the (010) AgSrS₂O₈ surface (P1̄) was studied in ML-DFT-r2SCAN, where its surface energy per unit area equals 0.34 J/m². melt-quenched amorphous La₀.₅₄Ca₀.₄₆OxNy (N/(N+O) = 0.64) was studied in ML-r²SCAN+rVV10 (remark: a learned potential made the glass), where its Young modulus equals 56 GPa. MgAlSi (Pnma) was studied in ML-DFT-r2SCAN, where its Drude plasma energy ħΩ_p equals 5.81 eV. Within ML-DFT-r2SCAN, Lu2Cu8Hg2S13 (P2/c) is found to have a ΔHf of -0.62 eV atom⁻¹. Within ML-r²SCAN+rVV10, Zn₄Pt₃AgSr₂ (P4̄m2) is found to have a Drude plasma energy ħΩ_p of 4.41 eV. Within ML-DD-RSH-CAM with spin-orbit coupling, Cd₁₀Zn₁₄Se₁₈S₉ (P1) is found to have a predicted E_gap of 2.11 eV. PtS (R-3m) was studied in ML-DFT-r2SCAN, where its predicted E_gap equals 0.00 eV. Within ML-DFT-r2SCAN, a neutral Sn vacancy in SnAu₃Ba₆ (P2₁/m) (Sn-rich) is found to have a formation enthalpy of 1.82 eV. the AlGaN₂(101̄0)–AuSb₂ interface was studied in ML-r²SCAN with HSE06 band edges (remark: this method failed a lab check), where its n-type Schottky barrier equals 1.83 eV. CuY₂N₂ (C2/m) was studied in ML-DFT-r2SCAN, where its predicted E_gap equals 0.00 eV. Within ML-DFT-r2SCAN, Sr₂BrClO₂ (C2/m) is found to have an ε_inf of 2.95. Within ML-r²SCAN with hybrid band edges, an a-Ta₀.₈Ga₀.₂O₂.₃/Ge₇Sn stack (remark: a learned potential made the glass; this method failed a lab check) is found to have a conduction-band offset ΔEc (insulator relative to the semiconductor) of 2.09 eV. 1L-MoS₂ supported on Pt₃Sn(111) was studied in ML-r²SCAN+rVV10, where its work of adhesion W_adh for rigid separation equals 0.94 J/m². WV₂O₆ (P321) was studied in ML-PBEsol+U (remark: without LO-TO splitting), where its highest-frequency Γ mode without LO–TO splitting equals 805 cm⁻¹. Dilute-limit Cu incorporation in Sn (I4₁/amd) was studied in ML-DFT-r2SCAN, where its impurity solution energy relative to its pure element equals 0.75 eV. Within ML-DFT-r2SCAN, KHoC₂O₆ (C2/c) (temperature: 300) is found to have a κL (avg., isotopically pure, 300 K, r2SCAN-BTE) of 1.42 W/m·K. Within ML-r²SCAN+rVV10, SrSnSiO5 (C2/c) is found to have a bulk modulus of 128 GPa. Within an ML model of the study of adsorption in HSE06 (starting from r²SCAN's structures), the (101) surface of Ba8In2Si (C2/m) is found to have a hybrid-DFT (HSE06) adsorption energy for *H of -0.74 eV. the NaTaO₃/NaSb₀.₅Ta₀.₅O₃ interface, (001) orientation, at the in-plane lattice constant of GdScSe₃ was studied in an ML model of a dielectric-dependent hybrid with spin–orbit coupling (remark: this method failed a lab check), where its valence-band offset (first layer minus the second layer) equals 0.29 eV. Cr₆Ta₃NpAs₂P₃ (Cc) was studied in ML-DFT-r2SCAN, where its Drude plasma energy ħΩ_p equals 1.37 eV. Within ML-r²SCAN+rVV10 with HSE06 band edges, 1L-GeS supported on Ta₂Se (remark: this method failed a lab check) is found to have an n-type Schottky barrier of 0.81 eV. Within ML-DFT-HSE06, PdB2O5 (P21/c) is found to have a predicted E_gap of 1.99 eV. Ti₃S₄ (Pnnm) was studied in ML-DFT-r2SCAN, where its ΔHf equals -1.63 eV atom⁻¹. Within ML-r²SCAN+rVV10, C₁₂H₁₀ICuN₆ (P1̄) is found to have a bulk modulus of 15.6 GPa. Mn8Ni3BPd6Rh18 (P2) was studied in ML-DFT-r2SCAN, where its Drude plasma energy ħΩ_p equals 3.24 eV. VPt3 on ZnO(10-10) was studied in ML-r²SCAN with HSE06 band edges (remark: this method failed a lab check), where its n-type Schottky barrier equals -0.15 eV. Cd4MgRh2Pd (R-3m) was studied in ML-DFT-r2SCAN, where its bulk modulus equals 118 GPa. Ga₄AlAs₅ (Imm2) was studied in ML-r²SCAN+rVV10, where its κL (avg., isotopically pure, 300 K, r2SCAN-BTE) equals 34 W/m·K. Within ML-HSE06 with spin–orbit coupling, Si0.75Ge0.25/Al0.3125Ga0.6875As0.6875P0.3125 on Si0.75Ge0.25(001) (remark: this method failed a lab check) is found to have a conduction-band offset (second layer minus the first layer) of 0.40 eV. a Na(110) coating on NaF(110) was studied in ML-r²SCAN+rVV10 with HSE06 band edges, where its n-type Schottky barrier equals 1.67 eV. K₂MnCr₄O₁₄·2H₂O (P1̄) was studied in ML-DFT-r2SCAN, where its static dielectric constant ε0 equals 6.9. Within ML-DFT-r2SCAN, ReTa₄As₄ (I4/m) is found to have a predicted E_gap of 0.00 eV.